Estimates, from a fitted model

For each compound: ML-estimated electron affinity [eV]; ML-estimated formation energy [eV/at.]; ML-estimated forbidden gap [eV]
CaCl₅K₃ = 0.74 -2.46 7.71
Li₀.₉Zn₀.₁₄Ge₁.₈₆Ga₀.₁N₃ = 3.15 -0.51 3.68
CH₆NSnS₃ = 3.42 -0.20 2.39
Br₃KSn = 3.04 -1.31 2.72
F₉ISn₃ = 3.69 -2.33 3.71
F₇MoNa = 5.16 -2.64 4.15
CdCl1.9Br0.1 = 3.98 -1.34 5.74
Cu2GePbSe4 = 4.15 -0.35 1.25
P2Te3 = 4.46 0.04 1.03
Br₇KSb₂ = 3.53 -0.92 2.81
Ga₂Hf₃N₆ = 3.14 -1.31 2.45
Sc4Y6S15 = 4.16 -2.31 2.14
Ag₃Cl₁₀Cs₆Li = 1.57 -1.79 4.33
Na₈O₉Sn₂Zn₃ = 1.65 -1.65 2.98